These calculated values have been blurred a little, so none is exact

When the nearest-neighbour pair of a vacant O site and a single In vacancy in bixbyite In2O3 (space group Ia-3) is calculated with approximate HSE06 (remark: the host may rearrange around v_In–v_O(+2)), the charge transition level (+2/-1) below the conduction band minimum is 0.38 eV.
When the Sc_Ga substitutional defect as a nearest neighbour of Li occupying one Ga site in wurtzite GaN is calculated with approximate HSE06, the stabilization energy of the pair in Li_Ga(+1) + Sc_Ga(0) → Li_Ga–Sc_Ga(+1) is 0.55 eV.
We ran approximate HSE06 on C on O's site next to Ga on Si's site in low quartz (SiO2) (remark: C_O–Ga_Si can rearrange into a lower defect) and found that its binding energy for C_O(-1) + Ga_Si(-1) → C_O–Ga_Si(-2) is -0.77 eV.
We ran approximate HSE06 on the S_N-N_i complex in wurtzite AlN (space group P63mc) (remark: the host may rearrange around S_N–N_i(+2)) and found that its binding energy (positive if they attract) (S_N(+1) + N_i(+1) → S_N–N_i(+2)) is -1.35 eV.
When Y occupying one Hf site as a nearest neighbour of one Sc atom in place of a host Hf atom in HfO2 (space group Pca21) is calculated with approximate HSE06 (remark: the host may rearrange around Sc_Hf–Y_Hf(+1); a lower state of Sc_Hf–Y_Hf(+1) may be missing; the host may rearrange around Sc_Hf(+1); the host may rearrange around Y_Hf(+1)), the binding energy (positive if they attract) (Fermi level at the host's own trapped hole's level) is 0.65 eV.
We ran approximate HSE06 on one Ca atom in place of a host Y atom next to substitutional Si on the Y site in cubic Y2O3 (space group Ia-3) (remark: the host may rearrange around Ca_Y–Si_Y(+2)) and found that its energy lowering upon pairing, Ca_Y(0) + Si_Y(+2) → Ca_Y–Si_Y(+2) is 1.07 eV.
We ran approximate HSE06 on the Cl_C-Mg_Si pair in 4H-SiC and found that its charge transition level (0/-1) below the conduction band minimum is 0.42 eV.
When Zr_int in charge state +2 in Sc2O3 (bixbyite) is calculated with approximate r2SCAN, the hopping barrier for long-range diffusion (in all three dimensions) is 1.44 eV.